Machine-learning estimates, not calculations

| Crystal | Space group | System | Theory | Migration barrier [eV] |
|---|---|---|---|---|
| monoclinic HfO2 | - | P interstitial migration, triply positive | ML-DFT (r2SCAN) | 2.51 |
| MgO | Fm-3m | Cd migration by the interstitial mechanism, rock-salt, charge 0 | ML-predicted DFT (r2SCAN) | 0.77 |